Surrogate-model predictions

Compound, Space group, System, Method, Result
zinc-blende AlAs, -, substitutional Sr on the Al site directly beside the Zr-on-Al substitution, ML-estimated HSE06, binding energy at E_F = the conduction band's bottom 0.08 eV
polar orthorhombic HfO2, Pca21, nearest-neighbor pair of Ti substituting for Hf and a B atom occupying a Hf site, ML-predicted HSE06, pair binding energy (B_Hf(+2) + Ti_Hf(0) → B_Hf–Ti_Hf(+2)) 0.54 eV
beta-Si3N4, P63/m, complex of Be substituting for Si and substitutional Zr on the Si sublattice, ML-HSE06, binding energy (positive if they attract) (Be_Si(-2) + Zr_Si(-1) → Be_Si–Zr_Si(-3)) -0.83 eV
monoclinic ZrO2, -, yttrium atom occupying a zirconium site beside an As_O substitution, ML-estimated HSE06, binding energy (positive if they attract) (As_O(+7) + Y_Zr(-1) → As_O–Y_Zr(+6)) 1.68 eV
wurtzite AlN, -, interstitial Cr next to a single O interstitial, ML-HSE06, binding energy evaluated at the valence band's top 0.17 eV
4H-SiC, -, Al_C substitution paired with Sc substituting for Si, ML-HSE06, pair binding energy (Al_C(+2) + Sc_Si(0) + 2 h⁺ → Al_C–Sc_Si(+4)) 1.9 eV
wurtzite ZnO, -, H interstitial directly beside substitutional Sc on the Zn site, ML-HSE06, "energy lowering upon pairing, Sc_Zn(+1) + H_i(+1) + 2 e⁻ → Sc_Zn–H_i(0) -0.38 eV"
wurtzite GaN, -, Ba at a site normally held by Ga and the S-on-N substitution side by side, ML-estimated HSE06, Fermi-level-dependent binding energy at mid-gap 0.52 eV
rutile GeO2, P42/mnm, complex of a niobium atom occupying a germanium site and an antimony atom occupying a germanium site, ML-estimated HSE06, defect-pair binding energy for Nb_Ge(+1) + Sb_Ge(+1) + e⁻ → Nb_Ge–Sb_Ge(+1) -0.21 eV
β-Ga2O3, C2/m, single Cu interstitial with Y occupying one Ga site as its nearest neighbour, ML-HSE06, binding energy (positive if they attract) (Fermi level at mid-gap) 0.15 eV
InGaZnO4, P2/m, "complex of nitrogen at an oxygen site and silicon at a zinc site, an ordered alloy", ML-predicted HSE06, binding energy of the +5 complex -1.93 eV
zinc-blende SiGe, -, "Be at a site normally held by Si and a vacant Si site side by side, an ordered alloy", ML-HSE06, binding energy with the Fermi level at the conduction band's bottom -0.65 eV
silicon, -, Se_Si-H_i complex, ML-estimated HSE06, "energy lowering upon pairing, Se_Si(+1) + H_i(-1) → Se_Si–H_i(0) 1.42 eV"
fluorite CeO2, -, N_i-Ni_i complex, ML-estimated HSE06, complex binding energy for total charge +4 -0.12 eV
alpha-Al2O3, R-3c, nearest-neighbour configuration of one In atom in place of a host Al atom and an interstitial Cu atom, surrogate HSE06, binding energy of the neutral pair 1.08 eV
Ge-I, -, nearest-neighbor pair of a manganese atom at an interstitial site and gallium replacing a germanium atom, ML-predicted HSE06, defect-pair binding energy for Ga_Ge(-1) + Mn_i(+2) → Ga_Ge–Mn_i(+1) 0.83 eV